NiSiTe (Pca21); ML-DFT-r2SCAN; E_form -0.17 eV per atom
Sr2MnOS3 (P2); ML-DFT-r2SCAN; G 25.2 GPa
intermetallic Mn3Ni12Au(001) surface (No. 123); ML-BEEF-vdW, on RPBE's structures; E_ads of CO (BEEF-vdW) -1.52 eV
amorphous SiO2/HfO2 with an oxide layer of 75% Y and 25% Te; ML-DFT-r2SCAN (remark: a learned potential made the glass; this method failed a lab check; the HfO2 is largely crystalline); threshold-voltage change (ΔVTH) -0.432 V
Zn3Se2I2 (No. 115); ML-DFT-HSE06; estimated bandgap 2.72 eV
calcium monoselenide (No. 225); ML-DFT-r2SCAN; isotopically pure average lattice thermal conductivity at 300 K (r2SCAN, BTE) 20.0 W/m-K
K2YGaSi4O12 (No. 2); ML-DFT-r2SCAN; CBM effective mass 0.51 m₀
Bi2CoFeO6 (R3), (01-12) surface; ML-DFT-r2SCAN; specific surface energy 0.79 J/m²
Rh(111) on a Li2CO3(001) substrate; ML-r2SCAN+rVV10 with HSE06 band edges; n-type Schottky barrier 4.35 eV
CaGa7Cu12 (R-3), (21-31) surface; ML-DFT-r2SCAN; work function φ 4.22 eV
amorphous Mg54Ta46 oxide; ML-r2SCAN with HSE06's shift (remark: a learned potential made the glass; this method failed a lab check); estimated optical band gap (Tauc) 4.97 eV
intermetallic Ca5Au5Zn2 (No. 125); ML-DFT-r2SCAN; estimated bandgap 0.00 eV
palladium disulfide (No. 2), H_i; an ML model of the study of a defect (r2SCAN+rVV10, against HSE06's band edges) (remark: further charges may be stable); ΔEf of the defect at midgap under optimal growth conditions for its formation 1.29 eV
amorphous Ga25S75 (at.%); ML-r2SCAN+D3 (remark: a learned potential made the glass); formation energy -0.31 eV per atom
Li in the Ti matrix (T = 650 K); ML-DFT-r2SCAN; grain boundary segregation free energy -0.16 eV
amorphous Hf19.6Al8.5Zr6.3Si2.6O49.8N13.2; ML-r2SCAN+rVV10 (remark: a learned potential made the glass); formation energy -3.10 eV per atom